Surrogate-model predictions

Task: estimate the surrogate HSE06 result for the N_O-O_i complex in alpha-quartz SiO2 (P3221) (remark: shallow levels aren't counted).
Answer: 0/-1 level, VBM-referenced 3.78 eV

Task: estimate the ML-estimated HSE06 result for the nearest-neighbour configuration of Nb substituting for Al and Hf substituting for Al in wurtzite AlN (remark: shallow levels aren't counted).
Answer: +2/+1 level, VBM-referenced 3.08 eV

Task: estimate the surrogate HSE06 result for the As_Hf-O_Hf pair in HfO2 (Pca21) (remark: shallow levels aren't counted).
Answer: thermodynamic charge transition level (+1/0) from the valence band 3.06 eV

Task: estimate the ML-HSE result for P on N's site next to interstitial vanadium (V, which isn't a vacancy) in wurtzite GaN (P63mc) (remark: shallow levels aren't counted).
Answer: E(3+/2+) - E_VBM 1.33 eV

Task: estimate the ML-predicted HSE06 result for Cd on Si's site next to K on Si's site in HfSiO4 (I41/amd) (remark: shallow levels aren't counted).
Answer: location of ε(-1/-2) above the valence band edge 2 eV

Q: What does estimated HSE06 give for germanium in place of one titanium atom paired with nitrogen in place of one oxygen atom in rutile TiO2 (P42/mnm) (remark: shallow levels aren't counted)?
A: The +4/-1 level, VBM-referenced is 1.6 eV.

Q: What does surrogate HSE06 give for a Cu_Zr substitution next to an extra, interstitial O atom in monoclinic ZrO2 (P21/c) (remark: shallow levels aren't counted)?
A: The +2/+1 ionization level above the VBM is 0.53 eV.

Task: estimate the surrogate HSE06 result for Ag substituting for Si next to a Cl atom at an interstitial site in silicon (remark: shallow levels aren't counted).
Answer: 0/-1 charge-state transition energy above the VBM 0.9 eV

Task: estimate the ML-HSE06 result for a complex of gold substituting for germanium and substitutional manganese on the germanium sublattice in alpha-Ge (remark: shallow levels aren't counted).
Answer: transition level above valence band (-1/-2) 0.73 eV

Task: estimate the ML-predicted HSE06 result for an extra Cu atom between lattice sites paired with the F interstitial at nearest-neighbour distance in monoclinic Ga2O3 (remark: shallow levels aren't counted).
Answer: energy of the +2/+1 transition above the valence band top 0.56 eV

Task: estimate the estimated HSE06 result for substitutional C on the Mg site next to the H interstitial in periclase (MgO) (remark: shallow levels aren't counted).
Answer: thermodynamic -1/-2 level above the valence band 5.84 eV

Q: What does ML-estimated HSE06 give for the Cu_W-Se_S pair in 2H-WS2 (remark: shallow levels aren't counted)?
A: The energy of the -1/-2 transition above the valence band top is 0.82 eV.

Q: What does ML-predicted HSE06 give for the Li_Zn-Li_Zn complex in zinc-blende ZnSe (remark: shallow levels aren't counted)?
A: The E(-1/-2) − E_VBM is 0.33 eV.

Task: estimate the ML-predicted HSE06 result for the first-neighbour pair formed by interstitial C and a single Ga atom replacing C in diamond (remark: shallow levels aren't counted).
Answer: thermodynamic -1/-2 level above the valence band 4.3 eV

Task: estimate the surrogate HSE06 result for a complex of As replacing a Zr atom and Cu replacing a Hf atom in HfZrO4 (Pc) (an ordered alloy) (remark: shallow levels aren't counted).
Answer: transition level for 0/-1 relative to the VBM 1.63 eV

Q: What does estimated HSE06 give for a nearest-neighbor pair of a vacant W site and a Na_W substitution in bulk 2H-WSe2 (remark: shallow levels aren't counted)?
A: The +1/0 thermodynamic level (from VBM) is 0.09 eV.